Surrogate-model predictions

Within surrogate r2SCAN+rVV10, the tetragonal Zr3Te(110)/hexagonal NbAu2(10-11) interface is found to have a work of separation of 3.8 J/m².
the orthorhombic NiGe(101)/orthorhombic TiGe2(001) interface was studied in surrogate r2SCAN+rVV10, where its work of separation equals 2.7 J/m².
the cubic MgTe2(110)/cubic CsPbBr3(110) interface was studied in surrogate r2SCAN+rVV10, where its work of separation equals 0.5 J/m².
Within surrogate r2SCAN+rVV10, Pm-3m PaIr3(100) on I-42d ZnSiAs2(110) (remark: this method failed a lab check: work of separation) is found to have a work of separation of 3.4 J/m².
Within surrogate r2SCAN+rVV10, Pbam Y4C5(010) on Pmc21 AlInN2(110) [wurtzite (10-10)] (remark: this method failed a lab check: work of separation) is found to have a work of separation of 2.4 J/m².
the CrB-type NiB(010)/orthorhombic CrB(111) interface was studied in surrogate r2SCAN+rVV10, where its work of separation equals 3.1 J/m².
the rhombohedral CuFeO2(01-12)/tetragonal MnO2(110) interface was studied in surrogate r2SCAN+rVV10, where its work of separation equals 1.7 J/m².
the L21 Co2FeAl(100)/tetragonal Hf2Si(211) interface was studied in surrogate r2SCAN+rVV10, where its work of separation equals 4.2 J/m².
Within surrogate r2SCAN+rVV10, CoAl(110) on Ti-ended Ti3SiC2(0001) (312 MAX structure) (remark: this method has passed no lab check, and failed one on pairs that react) is found to have a work of separation of 4.7 J/m².
V(110) on SiC(110) (zinc blende type) was studied in surrogate r2SCAN+rVV10 (remark: this method failed its lab check), where its work of separation equals 4.5 J/m².
Within surrogate r2SCAN+rVV10, Cmcm Pd3Te2(010) on F-43m TiCoSb(110) (remark: this method failed a lab check: work of separation) is found to have a work of separation of 2.1 J/m².
Within surrogate r2SCAN+rVV10, the tetragonal NbP(001)/cubic ZrIr3(100) interface is found to have a work of separation of 5.5 J/m².
the pyrite-type RuTe2(100)/cubic GaP(110) interface was studied in surrogate r2SCAN+rVV10, where its work of separation equals 1.1 J/m².
the skutterudite CoSb3(110)/half-Heusler TmNiSb(110) interface was studied in surrogate r2SCAN+rVV10, where its work of separation equals 2.2 J/m².
the B2 TiTc(100)/P-AuBr(001) interface was studied in surrogate r2SCAN+rVV10 (remark: this method failed a lab check: work of separation), where its work of separation equals 2.4 J/m².
the C15 ZrW2(110)/tetragonal Ba3In2O6(001) interface was studied in surrogate r2SCAN+rVV10 (remark: this method failed a lab check: work of separation), where its work of separation equals 2.1 J/m².
the post-perovskite CaPtO3(010)/wurtz-stannite Cu2HgSiS4(010) interface was studied in surrogate r2SCAN+rVV10, where its work of separation equals 0.9 J/m².
the tetragonal TiAl3(101)/tetragonal SrWO4(001) interface was studied in surrogate r2SCAN+rVV10 (remark: this method failed a lab check: work of separation), where its work of separation equals 1.2 J/m².
the hexagonal Nb3S4(10-10)/hexagonal TaSi2(10-10) interface was studied in surrogate r2SCAN+rVV10, where its work of separation equals 2.6 J/m².
the hexagonal Hf2S(10-12)/bcc Na(110) interface was studied in surrogate r2SCAN+rVV10, where its work of separation equals 1.1 J/m².
Pm-3m BaMoO3(110) on Pbam Bi2Al4O9(100) was studied in surrogate r2SCAN+rVV10 (remark: this method failed a lab check: work of separation), where its work of separation equals 1.2 J/m².
Within surrogate r2SCAN+rVV10, the tetragonal TaO2(110)/tetragonal PrOCl(001) interface (remark: this method failed a lab check: work of separation) is found to have a work of separation of 0.5 J/m².
Pnma Ni2Si(101) on I41/amd YSi2(001) was studied in surrogate r2SCAN+rVV10, where its work of separation equals 3 J/m².
the hexagonal Co(10-11)/tetragonal Mo5Si3(110) interface was studied in surrogate r2SCAN+rVV10, where its work of separation equals 4.3 J/m².